{"formula": "C18H20N2O4S2", "sg": "P-43n", "xc": "ML-r²SCAN", "ε(0)": 3.67}
{"formula": "In2 O11 Si4", "sg": "C2221", "xc": "ML-r²SCAN", "ε(0)": 6.7}
{"formula": "Ba4Ti2Al2ZnO12", "sg": "Pc", "xc": "ML-r²SCAN and HSE06", "ε(0)": 14.4}
{"formula": "Cu1 Fe1 O5 Y2", "sg": "Cmc21", "xc": "ML-r²SCAN+U and HSE06", "ε(0)": 19.6}